According to ML-HSE06 + SOC, the MgSe1−xTex (x = 0.25)/InxGa1−xSb (x = 0.125) heterojunction (substrate: GaAs(110)) (remark: this method failed a lab check) has a conduction band offset Ec(In0.125Ga0.875Sb) − Ec(MgSe0.75Te0.25) of -0.16 eV.
At the ML-HSE06 + SOC level, the In0.3125Ga0.6875As0.1875Sb0.8125/GaSb heterojunction (substrate: Al0.125Ga0.875Sb(001)) (remark: this method failed a lab check) shows a conduction band offset Ec(GaSb) − Ec(In0.3125Ga0.6875As0.1875Sb0.8125) of 0.31 eV.
According to ML-HSE06 + SOC, the GaAs/InxGa1−xP (x = 0.625) heterojunction (substrate: In0.3125Ga0.6875As(001)) (remark: this method failed a lab check) has a conduction band offset Ec(In0.625Ga0.375P) − Ec(GaAs) of 0.14 eV.
According to ML-HSE06 + SOC, AlSb/GaAs on AlAs0.375P0.625(001) (remark: this method failed a lab check) has a conduction band offset Ec(GaAs) − Ec(AlSb) of 0.30 eV.
At the ML-HSE06 + SOC level, the Si1−xGex (x = 0.78125)/Si0.375Ge0.59375Sn0.03125 heterojunction (substrate: Si0.6875Ge0.3125(001)) (remark: this method failed a lab check) shows a conduction band offset Ec(Si0.375Ge0.59375Sn0.03125) − Ec(Si0.21875Ge0.78125) of -0.08 eV.
At the ML-HSE06 + SOC level, the In0.625Al0.1875Ga0.1875Sb/ZnxMg1−xTe (x = 0.25) heterojunction (substrate: InSb(110)) (remark: this method failed a lab check) shows a conduction band offset Ec(Zn0.25Mg0.75Te) − Ec(In0.625Al0.1875Ga0.1875Sb) of 0.97 eV.
At the ML-HSE06 + SOC level, the ZnxCd1−xSe (x = 0.625)/Hg0.125Zn0.5Mg0.375Se heterojunction (substrate: InP(001)) (remark: this method failed a lab check) shows a conduction band offset Ec(Hg0.125Zn0.5Mg0.375Se) − Ec(Zn0.625Cd0.375Se) of 0.16 eV.
At the ML-HSE06 + SOC level, InAs/In0.125Al0.6875Ga0.1875As0.6875Sb0.3125 on InAs(110) (remark: this method failed a lab check) shows a conduction band offset Ec(In0.125Al0.6875Ga0.1875As0.6875Sb0.3125) − Ec(InAs) of 0.82 eV.
According to ML-HSE06 + SOC, the InAs0.1875P0.375Sb0.4375/InxGa1−xAs (x = 0.25) heterojunction (substrate: InAs(001)) (remark: this method failed a lab check) has a conduction band offset Ec(In0.25Ga0.75As) − Ec(InAs0.1875P0.375Sb0.4375) of -0.28 eV.
According to ML-HSE06 + SOC, the InxAl1−xSb (x = 0.4375)/CdS1−xSex (x = 0.9375) heterojunction (substrate: InAs(001)) (remark: this method failed a lab check) has a conduction band offset Ec(CdS0.0625Se0.9375) − Ec(In0.4375Al0.5625Sb) of -1.16 eV.
At the ML-HSE06 + SOC level, the AlSb/In0.6875Ga0.3125As0.8125Sb0.1875 heterojunction (substrate: InP(001)) (remark: this method failed a lab check) shows a conduction band offset Ec(In0.6875Ga0.3125As0.8125Sb0.1875) − Ec(AlSb) of -0.93 eV.
According to ML-HSE06 + SOC, the Al0.875Ga0.125As0.1875P0.8125/Al0.3125Ga0.6875As0.6875P0.3125 heterojunction (substrate: GaAs(001)) (remark: this method failed a lab check) has a conduction band offset Ec(Al0.3125Ga0.6875As0.6875P0.3125) − Ec(Al0.875Ga0.125As0.1875P0.8125) of 0.50 eV.